Machine-learning estimates, not calculations

rock-salt MgO, magnesium–aluminum defect pair (Mg_{i}–Al_{Mg}) by ML-predicted DFT-HSE06 → complex binding energy for (Al_{Mg}-Mg_{i})⁺ from Al_{Mg}⁺ + Mg_{i}⁰ (energy released on pairing) 0.6 eV
monoclinic HfO2 in P2_1/c, titanium–tellurium defect pair (Ti_{Hf}–Te_{O}) by surrogate DFT-HSE06 (remark: shallow levels aren't counted) → (0/−) level relative to the valence band maximum 3.89 eV
ZnGaInO4 in P2/m, magnesium–hafnium defect pair (Mg_{Ga}–Hf_{Ga}), ordered alloy by ML-estimated DFT-HSE06 → complex binding energy for (Hf_{Ga}-Mg_{Ga})⁺ from Hf_{Ga}⁺ + Mg_{Ga}⁰ (energy released on pairing) 0.18 eV
2H-MoS2 in P63/mmc, La on Mo's site next to N on S's site by ML-predicted DFT-HSE06 → complex binding energy for EF = Ev + Eg/2 (energy released on pairing) 0.18 eV